Estimates, from a fitted model

For each compound: ML-estimated band gap [eV]; ML-estimated mean atomic volume [Å³]; ML-estimated Debye temperature [K]; ML-estimated heat of formation [eV per atom]; ML-estimated thermal conductivity [W/(m K)]
Fe0.4Ag4.6TeO6 is 1.51 13.77 252 -0.67 1.2
Ca11O24Os4 is 0.78 12.59 416 -2.48 2.9
Al0.64Ga0.36P is 2.42 20.5 480 -0.70 27
Ag2CdS4Sn is 1.82 24.2 204 -0.43 1.0
Nb0.05Sn0.95O2 is 3.93 11.86 551 -2.04 52
K0.5Cs4.5Te3 is 2.18 49.1 105 -1.17 0.52
Zn3AsN is 0.83 14.75 345 -0.17 3.4
K1.84Tl0.16NbCuS4 is 2.56 26.2 205 -1.13 1.1
C0.1O2Si0.9 is 8.30 12.85 569 -2.96 3.7
Sb2H4Se5 is 1.94 21.5 155 -0.11 1.2
Cu1.92O0.9P0.054N0.126 is 2.35 12.91 224 -0.53 2.1
NdS9V3 is 0.71 19.57 304 -1.14 1.4
LaMg3P3 is 1.12 22.6 398 -1.06 3.4
Ce0.75Fe0.25GeO3 is 2.53 13.91 398 -2.62 2.7
KGeTaS4.8Se0.2 is 1.84 24.4 219 -0.96 0.9
tetragonal LiGa0.33In0.67Te2 (No. 122) is 1.81 31.0 181 -0.70 2.5
Ag2H5C6SBr0.95I0.05O5 is 3.16 12.57 219 -0.45 1.1
Pr2S5Zr is 1.68 21.2 306 -2.18 1.5
BeGeAs2 is 1.44 19.59 410 -0.21 37
Ca3Ga2P4 is 1.64 22.4 369 -1.01 3.0
ClNdS is 2.90 23.5 282 -2.54 1.6
Zn0.96Zr0.04O is 3.37 12.16 425 -1.89 15
Cs2S4SiSr is 4.03 30.8 172 -1.65 0.74
Sc2ZrS5 is 1.70 20.5 375 -2.05 2.7